Estimates, from a fitted model

For each compound: ML-estimated energy gap [electron volts]; ML-estimated bulk modulus [GPa]; ML-estimated fusion temperature [kelvins]; ML-estimated Debye temperature [K]
Ca₂.₈₂Er₁.₁₈Bi₃ (space group I4̄3d, no. 220) = 0.23 44.8 1600 190
GaAs0.95Bi0.05 = 1.08 73 1300 327
Nd₃W(ClS₂)₃ = 2.07 60 1400 257
CdS₀.₄Te₀.₆ = 1.51 49.9 1300 173
Na₂Ga₂GeSe₆ = 2.57 23.6 890 189
BaFe₄O₁₄Ti₂Tl₂ = 1.79 157 1500 422
La₂P₂IO₉ = 5.23 88 1700 366
Li₀.₅₅Na₀.₄₅AsSe₂ = 1.50 23.8 690 201
AgCrGeS4 = 1.40 60 1100 271
Ga₀.₁Al₁.₉Te₃ = 1.79 28.7 1200 200
SrGa₂SnSe₅.₆₄S₀.₃₆ = 2.10 35.1 1100 205
Bi₄Ge₁.₅₉Si₁.₄₁O₁₂ = 3.84 73 1300 338
AsO0.1Se0.9 = 1.68 17.4 590 171
Bi2Pd0.97Al0.03Se4O12 = 2.36 32.7 880 228
Ba₃InS₄Br = 3.38 39.6 1600 217
HgBi₂Br₈ = 2.59 16.2 540 111
FeAsF₈ = 4.03 17.4 440 241
BaNaGeO₃F = 5.34 61 1500 331
Ta₃AgS₈ = 0.94 67 1500 223
SnCdSb₂ = 0.09 47.9 680 197
KGd₀.₈Er₀.₂S₂ = 3.73 45.6 1800 277
Y4NdAl3O12 = 6.29 173 2100 577
ZnCa₃(SCl₂)₂ = 4.42 36.6 1100 286
MnGe0.01O0.99 = 3.82 153 2000 506